Estimates for ideal, clean interfaces

rhombohedral Bi (01-12) covered by cubic VN (100) was studied in ML-predicted r2SCAN+rVV10, where its interface separation energy equals 0.8 J/m².
Within ML-predicted r2SCAN+rVV10, Fm-3m Ca(111) on P6/mmm YbSi2(10-11) is found to have an interface separation energy of 1.47 J/m².
Within ML-predicted r2SCAN+rVV10, cubic ErAs (100) covered by tetragonal PdHg (111) is found to have an interface separation energy of 1.72 J/m².
Within ML-predicted r2SCAN+rVV10, cubic InSb (110) covered by tetragonal Y2Ge2O7 (001) is found to have an interface separation energy of 0.77 J/m².
monoclinic Ga2Se3 (010) covered by cubic KTaO3 (110) was studied in ML-predicted r2SCAN+rVV10, where its interface separation energy equals 0.98 J/m².
Within ML-predicted r2SCAN+rVV10, tetragonal Th2N2Te (102) covered by hexagonal ZrNi3 (10-10) (remark: this method failed a lab check: work of separation) is found to have an interface separation energy of 2.05 J/m².
Within ML-predicted r2SCAN+rVV10, P63/mmc Cr2AlC(0001) on Imm2 Cu2GeTe3(101) is found to have an interface separation energy of 3.08 J/m².
Within ML-predicted r2SCAN+rVV10, cubic Ta (111) covered by cubic TaIr3 (111) is found to have an interface separation energy of 4.88 J/m².
Within ML-predicted r2SCAN+rVV10, orthorhombic TiSi (210) covered by hexagonal TiSe (10-10) is found to have an interface separation energy of 1.47 J/m².
Within ML-predicted r2SCAN+rVV10, orthorhombic TiGe2 (111) covered by orthorhombic HfSi (001) is found to have an interface separation energy of 2.21 J/m².
trigonal BeF2 (10-11) covered by tetragonal Sn (101) was studied in ML-predicted r2SCAN+rVV10 (remark: this method failed a lab check: work of separation), where its interface separation energy equals 0.44 J/m².
cubic ScAl3 (110) covered by cubic Au (100) was studied in ML-predicted r2SCAN+rVV10, where its interface separation energy equals 3.3 J/m².